Rough figures, taken from calculations and perturbed at random.

Checked the approximate r2SCAN with HSE06 band edges electron Schottky barrier for a ZrNi<sub>2</sub>Si<sub>2</sub>/GaAs(001) Schottky contact (remark: this method failed its lab check) and got about 0.57 eV.
The approximate r2SCAN value of the E<sub>m</sub> (3D) for C migration by the interstitial mechanism in AlAs (F-43m, zinc-blende, charge -2) is about 1.3 eV.
The approximate HSE06 prediction for the (0/-1) acceptor level below the conduction band of F on O's site next to N on O's site in monoclinic HfO2 (P21/c) is 0.0 eV.
For an As–Ga defect pair (AsGa–GaAs) in zinc-blende GaAs (F-43m), the ΔE relative to the closest pair (lowest found, q = 0, d = 4.7 Å) at the approximate r2SCAN level of theory is 1.40 eV.
Density functional theory with approximate r2SCAN puts the 3D migration energy E<sub>m</sub> (upper bound) for migration of the B<sub>C</sub>–V<sub>C</sub> pair in 4H-SiC (q=+1) at about 5.79 eV.
For the hole Schottky barrier for a LaPb<sub>3</sub>/Ge(001) Schottky contact (remark: this method failed its lab check), the approximate r2SCAN with HSE06 band edges value is 0.49 eV.
Density functional theory with approximate HSE06 puts the metastable (0/-1) acceptor level below the conduction band for N on O's site next to a vacancy of In in InGaZnO4 (P2/m, an ordered alloy) at about 0.33 eV.
The table lists the approximate r2SCAN (Ansatz, on VASP's structure, k points: 4, spin orbit: False) segregation energy E<sub>seg</sub> from the bulk for Sn_Si at the a-Ti<sub>0.50</sub>Si<sub>0.50</sub>/Si contact (plane 4, site 1, 4 Si neighbours, sample 14) as about -0.02 eV.
The interfacial segregation energy relative to bulk Si<sub>0.5</sub>Ge<sub>0.5</sub> for boron substituted for germanium or silicon at the interface of Si<sub>0.5</sub>Ge<sub>0.5</sub> grown on Si(110) (1.19·10¹⁴ at./cm²) (remark: the alloy is an ordered stand-in), according to approximate r2SCAN, is about 0.12 eV.
